Rough figures, taken from calculations and perturbed at random.

The transition level above valence band (0/-1) obtained with approximate HSE for a Na–vacancy defect pair (Na_Ca–Va_F) in cubic CaF2 (calcium fluoride) (No. 225) is about 8.40 eV.
With the approximate r2SCAN+rVV10 functional, the work of separation for I4/mcm BaTe2(101) on C2/c Ba2ZnO3(001) works out to 0.3 J/m².
For the hole barrier from the lower sheet into the upper of PtSeTe/Mo0.75W0.25Se2 bilayer (remark: this method failed a lab check: barrier for holes), approximate r2SCAN+rVV10 with HSE06 band edges yields about -0.85 eV.
Using approximate r²SCAN, we find that the binding energy (positive if they attract) (Sc_Hf(+1) + Y_Hf(0) → Sc_Hf–Y_Hf(+1)) for Sc on Hf's site next to Y on Hf's site in HfZrO4 (Pc, an ordered alloy) (remark: the host may rearrange around Sc_Hf–Y_Hf(+1); the host may rearrange around Sc_Hf(+1)) is -0.25 eV.
Q: What is the approximate r²SCAN conduction band offset (AlN less GaN) for the interface of AlN grown on (0001) GaN? A: 1.4 eV.
For Va_Ti-mediated Ga_Ti diffusion in hcp titanium, approximate r²SCAN gives the vacancy formation energy as 2.49 eV.
For Te in place of Ge or Si at the interface of Ge on Si(001) (0.84×10¹⁴ per cm²), the segregation energy (from the interior of Ge) at the approximate r²SCAN level of theory is about -0.17 eV.
For CoAl(110) on an YOF(0001) substrate (remark: this method failed a lab check: a work of adhesion's change between two substrates), approximate r2SCAN+rVV10 gives the work of separation as 0.2 J/m².
Approximate r2SCAN with HSE06 band edges | the interface between Mo3Si and Si(110), with B segregated at the interface (remark: this method failed its lab check) | hole barrier | 0.13 eV
Turning to Au on Si's site next to interstitial Cr in diamond cubic Si (Fd-3m), the approximate HSE binding energy (positive if they attract) (between neutral defects) amounts to 2.23 eV.
According to approximate HSE06 (Ansatz, unrelaxed, spin orbit: False), the shift of the electron barrier for the Sb-on-Si defect in atomic layer 3 (site 1, next to 4 Si atoms) of the Si/amorphous Ti0.50Si0.50 junction, sample 17 equals about -0.56 eV.
Next is tetragonal NbAs(101) deposited on hexagonal SrP(10-10) (remark: this method failed a lab check: a barrier's change between two metals on one substrate), where approximate r2SCAN+rVV10 with HSE06 band edges puts the electron barrier at about 0.6 eV.
Within the approximate PBE0 approximation, the binding energy (positive if they attract) (Zr_Si(0) + Li_i(-1) → Zr_Si–Li_i(-1)) for a Zr–Li defect pair (Zr_Si–Li_i) in quartz (silica) (No. 154) (remark: the host may rearrange around Zr_Si–Li_i(-1); the host may rearrange around Li_i(-1)) takes the value 1.14 eV.
The approximate r²SCAN number for the migration barrier (in all three dimensions) of interstitial Co diffusion in zinc-blende ZnS (singly positive, unpaired electrons: 2) is 0.98 eV.
In approximate HSE, the energy relative to the main interface site (in place of Ga, in the second atomic layer of In0.5Ga0.5As) associated with Mn in place of Al, Ga or In at the interface of In0.5Al0.5As on In0.5Ga0.5As(001) (1.44×10¹⁴ per cm²) is 0.04 eV.
